| formula | symmetry | theory | refractive index at 589 nm (across c) |
|---|---|---|---|
| SrNiTeN6 | P312 | ML-r²SCAN+U shifted to the HSE06 gap | 2.80 |
| AgYSe<sub>2</sub>O<sub>8</sub> | P-3, no. 147 | ML-r²SCAN shifted to the HSE06 gap | 1.73 |
| SrBaTe<sub>2</sub> | I4<sub>1</sub>/amd, no. 141 | ML-r²SCAN+rVV10 shifted to the HSE06 gap | 2.51 |
| NiNa<sub>2</sub>O<sub>2</sub> | P-3m1, no. 164 | ML-r²SCAN+U shifted to the HSE06 gap | 1.87 |
| Li2LuYF8 | I-4 | ML-r²SCAN shifted to the HSE06 gap | 1.48 |
| Sc<sub>2</sub>Pb<sub>2</sub>Se<sub>5</sub> | P-3m1, no. 164 | ML-r²SCAN shifted to the HSE06 gap + SOC | 4.19 |
| NaAgCs<sub>4</sub>Sb<sub>2</sub> | P-6m2, no. 187 | ML-r²SCAN+rVV10 shifted to the HSE06 gap | 3.21 |
| CoN<sub>2</sub>F<sub>2</sub> | P-3m1, no. 164 | ML-r²SCAN+rVV10 shifted to the HSE06 gap | 1.46 |
| calcium fluorobromide | P4/nmm, no. 129 | ML-r²SCAN shifted to the HSE06 gap | 1.81 |
| DyLu<sub>3</sub>S<sub>6</sub> | R-3, no. 148 | ML-r²SCAN shifted to the HSE06 gap | 2.47 |
| PbZnSm<sub>2</sub>O<sub>6</sub> | R3, no. 146 | ML-r²SCAN shifted to the HSE06 gap + SOC | 2.26 |
| TaTi<sub>3</sub>V<sub>2</sub>P<sub>6</sub>O<sub>24</sub> | R3, no. 146 | ML-r²SCAN+U shifted to the HSE06 gap | 1.87 |
| AuLuO<sub>2</sub> | R-3m, no. 166 | ML-r²SCAN shifted to the HSE06 gap | 2.45 |
| K3GdTa2O8 | P-3m1 | ML-r²SCAN shifted to the HSE06 gap | 1.75 |
| SnScFrCl<sub>6</sub> | P312, no. 149 | ML-r²SCAN+rVV10 shifted to the HSE06 gap | 1.87 |
| Mn<sub>3</sub>CoMgO<sub>8</sub> | R-3m, no. 166 | ML-r²SCAN+U shifted to the HSE06 gap | 2.52 |